Estimates for ideal, clean interfaces

When V2C(110) on a Rb2PbCl6(110) substrate is calculated with estimated r2SCAN+rVV10 (remark: this method failed a lab check: work of separation), the work of separation is 2.29 J/m².
When Ti2InN(0001) on a MgPSe3(0001) substrate is calculated with estimated r2SCAN+rVV10 (remark: this method failed a lab check: work of separation), the work of separation is 3.35 J/m².
When I4/mcm Zr2Si(001) on Fm-3m NbC(100) is calculated with estimated r2SCAN+rVV10, the work of separation is 3.18 J/m².
We ran estimated r2SCAN+rVV10 on LaScO3(100) on a NdScO3(001) substrate and found that its work of separation is 2.85 J/m².
When FeCo(110) on a Lu2Si2O7(110) substrate is calculated with estimated r2SCAN+rVV10 (remark: this method failed a lab check: work of separation), the work of separation is 1.13 J/m².
When Sm2O2Se(01-11) on a Sc2S3(001) substrate is calculated with estimated r2SCAN+rVV10, the work of separation is 0.71 J/m².
We ran estimated r2SCAN+rVV10 on TaB(010) on a MnPt(001) substrate and found that its work of separation is 4.82 J/m².
When rhombohedral Al2O3(0001) on a RbSmS2(0001) substrate is calculated with estimated r2SCAN+rVV10, the work of separation is 0.43 J/m².
When P-6m2 LiPd(10-10) on P21/c Ca3WO6(010) is calculated with estimated r2SCAN+rVV10 (remark: this method failed a lab check: work of separation), the work of separation is 1.54 J/m².
We ran estimated r2SCAN+rVV10 on CuTe(001) on a GaP(100) substrate (remark: this method failed a lab check: work of separation) and found that its work of separation is 0.26 J/m².
We ran estimated r2SCAN+rVV10 on I4/mmm NbPd3(112) on Fm-3m SrCl2(111) (remark: this method failed a lab check: work of separation) and found that its work of separation is 0.68 J/m².
When Mo(110) on a LuPO4(110) substrate is calculated with estimated r2SCAN+rVV10 (remark: this method failed a lab check: work of separation), the work of separation is 1.41 J/m².
When ZnGeAs2(101) on a ZnGeN2(010) substrate is calculated with estimated r2SCAN+rVV10, the work of separation is 0.69 J/m².
When Ni3Si(111) on a hexagonal MoS2(0001) substrate is calculated with estimated r2SCAN+rVV10 (remark: this method failed a lab check: work of separation), the work of separation is 1.09 J/m².
We ran estimated r2SCAN+rVV10 on Si2N2O(110) on an InBO3(10-11) substrate and found that its work of separation is 1.7 J/m².
When hexagonal MoTe2(0001) on a FeSe2(101) substrate is calculated with estimated r2SCAN+rVV10, the work of separation is 0.4 J/m².